# Neural-network predictions for possibly hypothetical materials

ML-r2SCAN meta-GGA run on chalcopyrite In0.5Ga0.5As, (1 1 0)-oriented surface finished: ionisation energy = 5.17 eV
ML-r2SCAN+rVV10 run on non-crystalline Al2O3–HfO2–B2O3 (42.9 mol% Al2O3, 41.3 mol% HfO2, 15.9 mol% B2O3) (remark: a learned potential made the glass) finished: Young's modulus E = 135 GPa
ML-r2SCAN meta-GGA run on a-Ni75Mg12Co8P5 (at.%) (remark: a learned potential made the glass; the modulus is about 15% above a fully relaxed glass's) finished: Young's modulus E = 115 GPa
ML-r2SCAN meta-GGA run on Na2RhTeO6 (R3), (01-15)-oriented surface finished: ionisation energy = 5.27 eV